# Output of a DFT surrogate (not first-principles results)

ML-HSE06+SOC run on In0.75Al0.25As0.5P0.5/InP0.75Sb0.25 on InP(110) (remark: this method failed a lab check) finished: electron barrier from the first layer into the second = -0.12 eV
ML-HSE06+SOC run on junction between Ga0.125In0.875As and GaSb0.6875As0.3125, coherently strained to (001)-oriented In0.25Al0.75Sb (remark: this method failed a lab check) finished: electron barrier from the first layer into the second = 0.47 eV
ML-HSE06+SOC run on junction between Ge0.5Si0.5 and Si0.5Ge0.4375Sn0.0625, coherently strained to (001)-oriented Si0.5625Ge0.4375 (remark: this method failed a lab check) finished: electron barrier from the first layer into the second = -0.01 eV
ML-HSE06+SOC run on AlAs0.75Sb0.25/In0.4375Al0.4375Ga0.125As on AlAs0.6875P0.3125(001) (remark: this method failed a lab check) finished: electron barrier from the first layer into the second = 0.10 eV
ML-HSE06+SOC run on junction between InAs and Cd0.75Mg0.25S0.6875Se0.3125, coherently strained to (001)-oriented InAs (remark: this method failed a lab check) finished: electron barrier from the first layer into the second = 0.60 eV
ML-HSE06+SOC run on junction between Mg0.375Cd0.125Zn0.5O and Zn0.625Mg0.375O, coherently strained to (0001)-oriented Mg0.375Zn0.625O (remark: this method failed a lab check) finished: electron barrier from the first layer into the second = 0.35 eV
ML-HSE06+SOC run on junction between AlSb and In0.3125Al0.6875As0.9375P0.0625, coherently strained to (001)-oriented InP (remark: this method failed a lab check) finished: electron barrier from the first layer into the second = -0.10 eV
ML-HSE06+SOC run on junction between GaSb0.5As0.5 and Ga0.1875Al0.8125Sb, coherently strained to (001)-oriented GaSb (remark: this method failed a lab check) finished: electron barrier from the first layer into the second = 0.90 eV
ML-HSE06+SOC run on junction between Ga0.75In0.25Sb and In0.5Ga0.5As0.375Sb0.625, coherently strained to (001)-oriented GaAs (remark: this method failed a lab check) finished: electron barrier from the first layer into the second = -0.15 eV
ML-HSE06+SOC run on junction between AlP0.6875As0.3125 and AlAs, coherently strained to (001)-oriented GaP (remark: this method failed a lab check) finished: electron barrier from the first layer into the second = 0.08 eV
ML-HSE06+SOC run on junction between Ga0.5In0.5As and AlP, coherently strained to (001)-oriented InP (remark: this method failed a lab check) finished: electron barrier from the first layer into the second = 0.23 eV
ML-HSE06+SOC run on junction between InSb0.3125P0.6875 and In0.5625Ga0.4375As0.625Sb0.375, coherently strained to (110)-oriented GaSb (remark: this method failed a lab check) finished: electron barrier from the first layer into the second = -0.13 eV
ML-HSE06+SOC run on junction between Zn0.875Mg0.125S0.0625Te0.9375 and Cd0.3125Hg0.6875Se, coherently strained to (001)-oriented MgSe0.3125Te0.6875 (remark: this method failed a lab check) finished: electron barrier from the first layer into the second = -1.58 eV
ML-HSE06+SOC run on junction between Cd0.875Zn0.125Se and Zn0.4375Mg0.5625S0.4375Se0.5625, coherently strained to (001)-oriented InP (remark: this method failed a lab check) finished: electron barrier from the first layer into the second = 1.04 eV
ML-HSE06+SOC run on junction between In0.4375Al0.375Ga0.1875As and In0.125Al0.875As0.6875Sb0.3125, coherently strained to (110)-oriented GaAs0.4375Sb0.5625 (remark: this method failed a lab check) finished: electron barrier from the first layer into the second = 0.64 eV
ML-HSE06+SOC run on junction between In0.0625Ga0.9375P0.9375Sb0.0625 and InP, coherently strained to (001)-oriented InP (remark: this method failed a lab check) finished: electron barrier from the first layer into the second = -0.08 eV
ML-HSE06+SOC run on In0.5Al0.1875Ga0.3125As/AlAs0.875Sb0.125 on Ge(110) (remark: this method failed a lab check) finished: electron barrier from the first layer into the second = 0.15 eV
ML-HSE06+SOC run on junction between Ge0.71875Si0.28125 and Ge0.625Si0.375, coherently strained to (110)-oriented Si (remark: this method failed a lab check) finished: electron barrier from the first layer into the second = 0.00 eV
ML-HSE06+SOC run on junction between Ga0.625Al0.375Sb and In0.25Al0.75As0.8125Sb0.1875, coherently strained to (001)-oriented InP (remark: this method failed a lab check) finished: electron barrier from the first layer into the second = -0.10 eV
ML-HSE06+SOC run on junction between In0.125Al0.875As0.25Sb0.75 and In0.0625Al0.9375As0.375Sb0.625, coherently strained to (001)-oriented In0.4375Ga0.5625Sb (remark: this method failed a lab check) finished: electron barrier from the first layer into the second = -0.12 eV
ML-HSE06+SOC run on junction between Ga0.625In0.375As and MgTe0.125Se0.875, coherently strained to (001)-oriented InP (remark: this method failed a lab check) finished: electron barrier from the first layer into the second = 1.03 eV
ML-HSE06+SOC run on In0.25Ga0.75Sb/InAs0.8125P0.1875 on In0.125Al0.875Sb(110) (remark: this method failed a lab check) finished: electron barrier from the first layer into the second = -0.79 eV
ML-HSE06+SOC run on junction between In0.875Al0.125P0.25Sb0.75 and In0.5625Ga0.4375As0.8125Sb0.1875, coherently strained to (001)-oriented InAs (remark: this method failed a lab check) finished: electron barrier from the first layer into the second = -0.56 eV
ML-HSE06+SOC run on Si0.46875Ge0.53125/Si0.25Ge0.75 on GaP(110) (remark: this method failed a lab check) finished: electron barrier from the first layer into the second = -0.04 eV
ML-HSE06+SOC run on junction between Ga0.25In0.75P and In0.625Al0.375As0.25P0.75, coherently strained to (001)-oriented InP (remark: this method failed a lab check) finished: electron barrier from the first layer into the second = 0.33 eV
ML-HSE06+SOC run on junction between In0.9375Al0.0625As0.875Sb0.125 and Ga0.625Al0.375Sb, coherently strained to (001)-oriented Al0.6875Ga0.3125Sb (remark: this method failed a lab check) finished: electron barrier from the first layer into the second = 1.12 eV
ML-HSE06+SOC run on GaAs0.625Sb0.375/ZnS on GaAs(001) (remark: this method failed a lab check) finished: electron barrier from the first layer into the second = 0.05 eV
ML-HSE06+SOC run on junction between Ga0.125Al0.875As and Al0.0625Ga0.9375As0.0625Sb0.9375, coherently strained to (001)-oriented GaAs (remark: this method failed a lab check) finished: electron barrier from the first layer into the second = 0.04 eV
ML-HSE06+SOC run on junction between Ga0.5625Al0.4375As and ZnTe0.5S0.5, coherently strained to (001)-oriented Zn0.875Cd0.125Se (remark: this method failed a lab check) finished: electron barrier from the first layer into the second = 0.09 eV
ML-HSE06+SOC run on junction between Zn0.3125Hg0.6875Se and In0.75Al0.0625Ga0.1875As, coherently strained to (110)-oriented InP (remark: this method failed a lab check) finished: electron barrier from the first layer into the second = 0.49 eV
ML-HSE06+SOC run on junction between GaP0.6875As0.3125 and GaP0.125As0.875, coherently strained to (110)-oriented GaAs (remark: this method failed a lab check) finished: electron barrier from the first layer into the second = -0.14 eV
ML-HSE06+SOC run on junction between GaSb and Ge, coherently strained to (110)-oriented InP (remark: this method failed a lab check) finished: electron barrier from the first layer into the second = -0.63 eV